| Formula | Space group | System | Method | Remark | Result |
|---|---|---|---|---|---|
| WC(112̄0) [P6̄m2]/InP(100) [F4̄3m] interface, lattice match 2 | - | - | ML-r²SCAN+rVV10 | this method failed a lab check | work of separation 2.89 J/m² |
| WS₂ (tungsten disulphide) | P6̄m2, #187 | (0001)-oriented surface, from the bulk band edges | ML-r²SCAN+rVV10 | - | ionization potential 5.35 eV |
| Sn₂Zr₃Y₄Ge₆ | P2₁/c, #14 | neutral Ge vacancy defect, μ_Ge at the Ge-rich limit | ML-DFT-PBEsol | - | formation energy 1.93 eV |
| (101̄0) TlPd₃ surface | P6₃/mmc, #194 | - | ML-DFT-r2SCAN | - | adsorption energy of CH3 by r2SCAN 0.82 eV |
| In₁₅VSb₄As₄P₈ | Cm, #8 | - | ML-DFT-HSE06 | - | estimated band gap 0.63 eV |
| (112̄0) Al₅Ge₃B surface | P6₃/mcm, #193 | - | ML-DFT-r2SCAN | - | surface energy 0.81 J/m2 |
| La0.5Bi0.5Al0.75Sc0.25O3/Sr0.5Ca0.5Zr0.5Hf0.5O3 on AgNbO3(001) | - | - | an ML model of a dielectric-dependent hybrid with spin–orbit coupling | this method failed a lab check | electron barrier from the first layer into the second 1.30 eV |
| NiCuO₂ | C2/m, #12 | - | ML-DFT-HSE06 | - | estimated band gap 2.95 eV |
| amorphous In-Ta-B-O (cation ratio In:Ta:B = 70:15:15) | - | - | ML-DFT-r2SCAN | a learned potential made the glass | static dielectric constant 15.8 |
| La₁₅Mn₂SiH₁₄C₇ | P1, #1 | - | ML-DFT-HSE06 | - | estimated band gap 0.06 eV |
| Cu(H₂PO₂)₂ (copper hypophosphite) | Pbcm, #57 | (010)-oriented surface | ML-r²SCAN+rVV10 | - | ionization potential 6.19 eV |
| (213) BiInNi₂Hf₂ surface | I4̄2d, #122 | - | ML-r²SCAN+rVV10 | - | surface energy 2.04 J/m2 |
| Ta2NbIn | I4/mmm | - | ML-DFT-r2SCAN | - | plasma frequency 3.88 eV |
| ZnNi₂Sc₈ | C2/m, #12 | - | ML-DFT-r2SCAN | - | bulk modulus 72 GPa |
| 1L MoTe₂ in contact with Ag(100) | - | - | ML-r²SCAN+rVV10 with HSE06 band edges | this method failed a lab check | electron barrier 0.47 eV |
| Ag(111) [Fm3̄m]/AlGaN₂(100) [Pmc2₁] [wurtzite (11-20)] stack | - | - | ML-r²SCAN+rVV10 with HSE06 band edges | this method failed a lab check | electron barrier 2.02 eV |
| Ta(110)/rhombohedral perovskite-type LaAlO₃(101̄0) interface | - | - | ML-r²SCAN+rVV10 with HSE06 band edges | - | electron barrier 1.38 eV |
| Mg9MnAl3Tc3N16 | Cmmm | neutral N vacancy, N-rich | ML-DFT-PBEsol | - | formation energy 0.68 eV |
| ZrZn₂K₂S₅ | C2/m, #12 | interstitial H | an ML model of the study of a defect (r²SCAN+rVV10, against HSE06's band edges) | further charges may be stable | defect's formation energy in mid-gap, under the growth that favours it 0.79 eV |
| Bi₃ZnTlS₆ | Cm, #8 | - | ML-DFT-r2SCAN | - | hole mass 0.84 m_e |
| largely disordered RuCd–a-HfO₂ interface, interfacial oxygen 4.5 nm⁻² | - | - | ML-DFT-r2SCAN | a learned potential made the glass | unrelaxed work of separation 2.65 J/m² |
| In₄HgP₄S | R3m, #160 | Mg on the In site | ML-r²SCAN+rVV10 with HSE06 band edges | further charges may be stable | transition level above valence band (0/-1) 0.01 eV |
| NiZn₆MnTi₂ | P2/m, #10 | - | ML-DFT-r2SCAN | - | resistivity at 300 K 63 μΩ cm |
| ScSb₁₅O₂₄ | Pm, #6 | - | ML-DFT-r2SCAN | - | electron effective mass 1.42 m_e |